Estimates from a network trained on simulations:

Compound & Space group & Functional & Spectral reflectance R(λ) at 450 nm [%] \\
\hline
YZrPd4Al2 & R-3m & ML-DFT-r2SCAN & 38.8 \\